Machine-learning estimates, not calculations

| Crystal | Symmetry | Case | Theory | Remark | Result |
|---|---|---|---|---|---|
| θ-aluminum(III) oxide | - | C substituting for O paired with H at an interstitial site | ML-predicted HSE06 hybrid DFT | - | binding energy (positive if they attract) (C_O(+2) + H_i(+1) → C_O–H_i(+3)) -0.19 eV |
| baddeleyite (zirconium(IV) oxide) | - | In substituting for Zr paired with W substituting for Zr | ML-predicted HSE06 hybrid DFT | - | binding energy (positive if they attract) (In_Zr(-1) + W_Zr(+1) → In_Zr–W_Zr(0)) 0.35 eV |
| zircon-type hafnium(IV) silicate | - | Mo substituting for Hf paired with Na at an interstitial site | ML-estimated HSE06 hybrid DFT | shallow levels aren't counted | transition level above valence band (+1/0) 4.34 eV |
| monoclinic hafnium(IV) oxide | - | Nb substituting for Hf paired with P substituting for O | estimated HSE06 hybrid DFT | shallow levels aren't counted | transition level below conduction band (+8/+6) 4.69 eV |
| cubic yttrium sesquioxide | - | Cl substituting for O paired with Si substituting for Y | surrogate HSE06 hybrid DFT | - | binding energy (positive if they attract) (Cl_O(+2) + Si_Y(+2) → Cl_O–Si_Y(+4)) 0.62 eV |
| anatase TiO2 | I41/amd | As on O's site next to interstitial Cl | estimated HSE06 hybrid DFT | - | binding energy (positive if they attract) (As_O(+3) + Cl_i(+1) → As_O–Cl_i(+4)) 0.3 eV |
| wurtzite gallium mononitride | P6₃mc | Se substituting for N paired with Mn at an interstitial site | ML-HSE06 hybrid DFT | shallow levels aren't counted | transition level above valence band (+3/+2) 0.94 eV |
| ceria (ceric oxide) | - | Fe substituting for Ce paired with Na at an interstitial site | estimated HSE06 hybrid DFT | shallow levels aren't counted | transition level below conduction band (+3/+2) 3.26 eV |
| 4H-SiC | P63mc | Sb on C's site next to interstitial O | estimated HSE06 hybrid DFT | - | binding energy (positive if they attract) (Fermi level at the valence band's top) 0.16 eV |
| diamond cubic Si | Fd-3m | B on Si's site next to Cr on Si's site | ML-predicted HSE06 hybrid DFT | - | binding energy (positive if they attract) (B_Si(-1) + Cr_Si(+2) → B_Si–Cr_Si(+1)) 0.84 eV |
| zinc-blende ZnSe | - | C substituting for Se paired with S substituting for Se | surrogate HSE06 hybrid DFT | shallow levels aren't counted | transition level above valence band (+2/0) 0.12 eV |
| beta-gallium sesquioxide | C2/m | Mo substituting for Ga paired with Nb substituting for Ga | ML-HSE06 hybrid DFT | shallow levels aren't counted | transition level above valence band (+3/+2) 2.37 eV |
| tungsten(IV) sulfide | P6₃/mmc | Cd hopping between interstitial positions, bulk 2H, doubly positive | estimated HSE06 hybrid DFT | - | migration barrier 0.62 eV |
| zirconium(IV) silicate | I4₁/amd | O vacancy paired with Ni at an interstitial site | ML-HSE06 hybrid DFT | - | binding energy (positive if they attract) (v_O(+2) + Ni_i(+2) → v_O–Ni_i(+4)) -1.04 eV |
| fluorite calcium difluoride | - | O substituting for F paired with Si substituting for F | surrogate HSE06 hybrid DFT | - | binding energy (positive if they attract) (O_F(-1) + Si_F(-2) → O_F–Si_F(-3)) -0.53 eV |
| InGaZnO4 | P2/m | Hf on In's site next to interstitial Fe, an ordered alloy | estimated HSE06 hybrid DFT | - | binding energy (positive if they attract) (between neutral defects) 0.1 eV |
| ZB gallium monoarsenide | - | Se substituting for As paired with Sn substituting for Ga | ML-HSE06 hybrid DFT | shallow levels aren't counted | transition level above valence band (+2/0) 1.03 eV |
| 2H-tungsten(IV) selenide | - | C substituting for W paired with K at an interstitial site | ML-predicted HSE06 hybrid DFT | - | binding energy (positive if they attract) (C_W(0) + K_i(+1) → C_W–K_i(+1)) 0.34 eV |
| zinc monoxide | P6₃mc | B hopping between interstitial positions, wurtzite, singly positive | surrogate r2SCAN meta-GGA | - | migration barrier 1.09 eV |
| rutile tin(IV) oxide | - | Si substituting for Sn paired with K at an interstitial site | estimated HSE06 hybrid DFT | - | binding energy (positive if they attract) (between neutral defects) 0.38 eV |
| hafnium zirconate | Pc | Al substituting for Zr paired with Cu substituting for Hf, an ordered alloy | ML-predicted HSE06 hybrid DFT | shallow levels aren't counted | transition level above valence band (+1/0) 0.61 eV |
| cubic Sc2O3 | Ia-3 | Ga on Sc's site next to Sn on Sc's site | ML-HSE06 hybrid DFT | - | binding energy (positive if they attract) (Ga_Sc(0) + Sn_Sc(+1) → Ga_Sc–Sn_Sc(+1)) 0.1 eV |
| wurtzite aluminium nitride | - | Zn substituting for Al paired with Zn substituting for Al | estimated HSE06 hybrid DFT | shallow levels aren't counted | transition level below conduction band (-1/-2) 3.84 eV |
| α-quartz silicon(IV) oxide | - | N substituting for O paired with Cu at an interstitial site | estimated HSE06 hybrid DFT | shallow levels aren't counted | transition level above valence band (+1/0) 3.06 eV |